# Output of a DFT surrogate

Crystal	Functional	Remark	Electron barrier [eV]
Fm-3m Au(111) on P-4m2 InGaP2(100) [zincblende (110)]	ML-r2SCAN+rVV10 with HSE06 band edges	this method failed a lab check	0.96
cubic ZrC(100) contact on GaSe(0001) (P6_3/mmc)	ML-r2SCAN+rVV10 with HSE06 band edges	this method failed a lab check	0.29
tetragonal FePt(001) contact on tetragonal Si3Ge(112) [diamond structure (110)]	ML-r2SCAN+rVV10 with HSE06 band edges	this method failed a lab check	0.43
hexagonal WB2(10-12) contact on trigonal Ge2As2Te5(0001)	ML-r2SCAN+rVV10 with HSE06 band edges	this method failed a lab check	0.12
rhombohedral Bi4Se3(0001) contact on cubic InP(110)	ML-r2SCAN+rVV10 with HSE06 band edges	this method failed a lab check	0.57
cubic NiMnSb(110) contact on trigonal SrSb2O6(11-20)	ML-r2SCAN+rVV10 with HSE06 band edges	this method failed a lab check	1.07
C2/m TaAs2(20-1) on F-43m InAs(100)	ML-r2SCAN+rVV10 with HSE06 band edges	this method failed a lab check	-0.09
body-centered tetragonal In(110) contact on trigonal La2O3(0001)	ML-r2SCAN+rVV10 with HSE06 band edges	this method failed a lab check	2.09
rock-salt LaBi(100) contact on rhombohedral AgInO2(01-12)	ML-r2SCAN+rVV10 with HSE06 band edges	this method failed a lab check	-0.19
C49 ZrSi2(010) contact on c-BN(110)	ML-r2SCAN+rVV10 with HSE06 band edges	this method failed a lab check	2.79
rhombohedral Sb(0001) contact on rock-salt PbPo(111)	ML-r2SCAN+rVV10 with HSE06 band edges	this method failed a lab check	-0.06
Im-3m W(110) on P42/mnm ZnSb2O6(100)	ML-r2SCAN+rVV10 with HSE06 band edges	this method failed a lab check	-0.55
δ-NbN(100) contact on cubic SrTiO3(110)	ML-r2SCAN+rVV10 with HSE06 band edges	this method failed a lab check	0.11
hexagonal AuSn(0001) contact on cubic ZnS(100)	ML-r2SCAN+rVV10 with HSE06 band edges	this method failed a lab check	1.66
A15 Nb3Te(100) contact on orthorhombic KNbO3(010)	ML-r2SCAN+rVV10 with HSE06 band edges	this method failed a lab check	-0.18
hexagonal SrAg5(10-10) contact on orthorhombic SrZnO2(001)	ML-r2SCAN+rVV10 with HSE06 band edges	this method failed a lab check	0.56
Fd-3m PrMg2(110) on Pa-3 RuS2(100)	ML-r2SCAN+rVV10 with HSE06 band edges	this method failed a lab check; 4f levels left out	0.15
Fm-3m Cu(100) on F-43m InAs(110)	ML-r2SCAN+rVV10 with HSE06 band edges	this method failed a lab check	-0.37
cubic Sc3InN(100) contact on SiO2(001) (I-42d), coincidence cell 2	ML-r2SCAN+rVV10 with HSE06 band edges	this method failed a lab check	2.31
bcc Na(100) contact on monoclinic Lu2SiO5(10-1)	ML-r2SCAN+rVV10 with HSE06 band edges	this method failed a lab check	1.16
cubic LaZn(110) contact on orthorhombic NdRhO3(100)	ML-r2SCAN+rVV10 with HSE06 band edges	this method failed a lab check; 4f levels left out	0.75
orthorhombic NiGe(001) contact on cubic HfO2(110)	ML-r2SCAN+rVV10 with HSE06 band edges	this method failed a lab check	1.80
Imm2 Cu2SnTe3(010) on P4/nmm ThOS(001)	ML-r2SCAN+rVV10 with HSE06 band edges	this method failed a lab check	-0.02
I4/m Nb5Se4(110) on Cmce Bi2TeO6(110)	ML-r2SCAN+rVV10 with HSE06 band edges	this method failed a lab check	0.10